Pnnm RuSb2(010) on Cmc21 SrBi2Ta2O9(100)
functional: ML-r2SCAN+rVV10
remark: this method failed a lab check
work of separation: 0.95 J/m²

gallium yttrium nitride (GaY7N7) (P4/mmm, no. 123)
functional: ML-r2SCAN
estimated band gap: 0.00 eV